Machine-learning estimates, not calculations

| crystal | functional | remark | W_sep [J/m²] |
|---|---|---|---|
| hexagonal Co(10-10)/orthorhombic Co2Si(001) | surrogate r2SCAN+rVV10 | - | 3.89 |
| P63/mmc ScAl3C3(0001) on P63/mmc CaIn2P2(0001) | surrogate r2SCAN+rVV10 | - | 1.44 |
| orthorhombic ZrSi(010)/hexagonal MoS2(0001) | surrogate r2SCAN+rVV10 | this method failed a lab check: work of separation | 0.41 |
| film of W(110) on orthorhombic perovskite-type NaTaO3(010) | surrogate r2SCAN+rVV10 | this method failed a lab check: a work of adhesion's change between two substrates | 0.9 |